{"formula": "LaMgGaH10N2", "sg": "P-1", "xc": "ML-r²SCAN+rVV10", "remark": "without LO-TO splitting", "highest zone-center phonon [cm-1]": 3429}
{"formula": "amorphous Si51Y37Al8Sc4 oxide", "xc": "ML-r2SCAN", "remark": "a learned potential made the glass", "estimated gap with tail states [eV]": 4.64}
{"formula": "Sc3MgNi8", "sg": "R3m, No. 160", "case": "(0001) surface", "xc": "ML-r2SCAN", "surface energy [J/m2]": 1.96}
{"formula": "NbRuAs", "sg": "F-43m, No. 216", "xc": "ML-r²SCAN+rVV10", "bulk modulus [GPa]": 203}